Estimated by a model fitted to DFT

With surrogate r2SCAN+rVV10, we obtain for a Co$_{2}$FeAl(110)/Pt(111) junction a work of separation W$_{sep}$ of 4.74 J/m^2.